Surrogate-model predictions

## HfO2 (Pca21), Na–Mo complex (Na_Hf–Mo_Hf)
ML-HSE06 results
association energy (energy cost of separating the pair) for Mo_Hf′′ + Na_Hf′′′ → (Mo_Hf-Na_Hf)′′′′′: -0.76 eV

## theta-Al2O3 (C2/m), Li–Ga complex (Li_Al–Ga_Al)
estimated HSE06 results
remark: shallow levels aren't counted
donor level (+/0) above E_v: 0.48 eV

## rhombohedral LaAlO3 (R-3c), interstitial C next to interstitial H
ML-predicted HSE06 results
association energy (energy cost of separating the pair) for C_i• + H_i• → (C_i-H_i)••: 0.24 eV

## alpha-quartz GeO2, interstitial vanadium next to interstitial F
estimated HSE06 results
remark: shallow levels aren't counted
donor level (+/0) above E_v: 3.95 eV

## sphalerite-type CdTe, Ga–C complex (Ga_Cd–C_Te)
ML-estimated HSE06 results
remark: shallow levels aren't counted
transition level (+/−) above E_v: 0.17 eV

## C (Fd-3m), O–C complex (O_i–C_i)
ML-HSE06 results
association energy (energy cost of separating the pair) for C_i′ + O_i× → (C_i-O_i)′: 3.78 eV

## zinc-blende InP (F-43m), Ag on In's site next to Ga on P's site
ML-HSE06 results
association energy (energy cost of separating the pair) for Ag_In′ + Ga_P× → (Ag_In-Ga_P)′: 1.18 eV

## ZB GaAs, S–F complex (S_As–F_As)
ML-estimated HSE06 results
remark: shallow levels aren't counted
transition level (3+/+) below E_c: 1.02 eV